Machine-learning estimates, not calculations

{"compound": "Y3Ge5(001) grown on NdS2(100)", "method": "estimated r²SCAN+rVV10", "remark": "this method failed a lab check: work of separation", "ideal work of separation [J/m2]": 1}
{"compound": "Y2C(10-14) grown on Ta2N(10-10)", "method": "estimated r²SCAN+rVV10", "ideal work of separation [J/m2]": 3.9}
{"compound": "Pt2Si3(10-10) grown on LuRh2(100)", "method": "estimated r²SCAN+rVV10", "ideal work of separation [J/m2]": 3.7}
{"compound": "Yb(110) grown on Sr2TiO4(001)", "method": "estimated r²SCAN+rVV10", "remark": "this method failed a lab check: work of separation", "ideal work of separation [J/m2]": 0.9}
{"compound": "AgIn5Se8(001) grown on Ge(100)", "method": "estimated r²SCAN+rVV10", "ideal work of separation [J/m2]": 0.5}
{"compound": "Ag(110) grown on ZnWO4(110)", "method": "estimated r²SCAN+rVV10", "remark": "this method failed a lab check: work of separation", "ideal work of separation [J/m2]": 0.9}
{"compound": "P21/c Pd7Se2(001) on Pm-3m TlCl(100)", "method": "estimated r²SCAN+rVV10", "remark": "this method failed a lab check: work of separation", "ideal work of separation [J/m2]": 0.8}
{"compound": "Lu(10-10) grown on Ba4As2O(001)", "method": "estimated r²SCAN+rVV10", "remark": "this method failed a lab check: work of separation", "ideal work of separation [J/m2]": 1.2}
{"compound": "LaRh(001) grown on hexagonal La(0001)", "method": "estimated r²SCAN+rVV10", "ideal work of separation [J/m2]": 2.1}
{"compound": "CaTe(100) grown on CuPN2(101)", "method": "estimated r²SCAN+rVV10", "ideal work of separation [J/m2]": 1.7}
{"compound": "YMg(110) grown on CuTe(001)", "method": "estimated r²SCAN+rVV10", "ideal work of separation [J/m2]": 1.7}
{"compound": "MgSe(100) grown on InSb(110)", "method": "estimated r²SCAN+rVV10", "ideal work of separation [J/m2]": 0.2}
{"compound": "R-3m HgIn(11-20) on Pmmn TaNi3(010)", "method": "estimated r²SCAN+rVV10", "ideal work of separation [J/m2]": 3.3}
{"compound": "Ce(111) on top of baddeleyite-structured HfO2(001)", "method": "estimated r²SCAN+rVV10", "remark": "this method failed a lab check: a work of adhesion's change between two substrates", "ideal work of separation [J/m2]": 2.1}
{"compound": "VP(10-10) grown on NbGa3(101)", "method": "estimated r²SCAN+rVV10", "ideal work of separation [J/m2]": 2.4}
{"compound": "TiN(100) grown on PtGe(011)", "method": "estimated r²SCAN+rVV10", "ideal work of separation [J/m2]": 1.3}
{"compound": "AlP(100) grown on Cu2ZnGeS4(001)", "method": "estimated r²SCAN+rVV10", "ideal work of separation [J/m2]": 2.2}
{"compound": "Al3Sc(111) on top of SnO2-terminated BaSnO3(001)", "method": "estimated r²SCAN+rVV10", "remark": "this method failed a lab check: a work of adhesion's change between two substrates", "ideal work of separation [J/m2]": 2.2}
{"compound": "P-3m1 PdTe2(0001) on P63/mmc Be(0001)", "method": "estimated r²SCAN+rVV10", "ideal work of separation [J/m2]": 0.9}
{"compound": "SnSe2(0001) grown on SrHfO3(001)", "method": "estimated r²SCAN+rVV10", "ideal work of separation [J/m2]": 0.4}
{"compound": "I4/mcm Ta2Ni(101) on C2/m Ni3Sn4(001)", "method": "estimated r²SCAN+rVV10", "ideal work of separation [J/m2]": 3.5}
{"compound": "CuPd(110) on top of ThO2(110)", "method": "estimated r²SCAN+rVV10", "remark": "this method failed a lab check: a work of adhesion's change between two substrates", "ideal work of separation [J/m2]": 1.4}
{"compound": "Ti2O3(01-12) grown on PtSi(011)", "method": "estimated r²SCAN+rVV10", "ideal work of separation [J/m2]": 1.6}
{"compound": "Er2O2Se(0001) grown on CaO(100)", "method": "estimated r²SCAN+rVV10", "ideal work of separation [J/m2]": 1}
{"compound": "SiS2(100) grown on orthorhombic BaTiO3(010)", "method": "estimated r²SCAN+rVV10", "ideal work of separation [J/m2]": 0.3}
{"compound": "YbSi2(10-11) grown on VNi3(101)", "method": "estimated r²SCAN+rVV10", "ideal work of separation [J/m2]": 3.8}
{"compound": "CuS2(110) grown on Ca2SnO4(010)", "method": "estimated r²SCAN+rVV10", "remark": "this method failed a lab check: work of separation", "ideal work of separation [J/m2]": 1.1}
{"compound": "tetragonal MoO2(001) grown on WB(001)", "method": "estimated r²SCAN+rVV10", "ideal work of separation [J/m2]": 2.1}
{"compound": "P63/mmc Pt2Si3(0001) on P-6m2 WC(10-10)", "method": "estimated r²SCAN+rVV10", "ideal work of separation [J/m2]": 3}
{"compound": "Pb(001) on top of SrMoO4(112)", "method": "estimated r²SCAN+rVV10", "remark": "this method failed a lab check: a work of adhesion's change between two substrates", "ideal work of separation [J/m2]": 0.4}
{"compound": "TaN(11-20) [P-6m2] grown on Mg(10-10)", "method": "estimated r²SCAN+rVV10", "ideal work of separation [J/m2]": 3}
{"compound": "Pnnm NiSb2(010) on Fd-3m YPt2(110)", "method": "estimated r²SCAN+rVV10", "ideal work of separation [J/m2]": 2.4}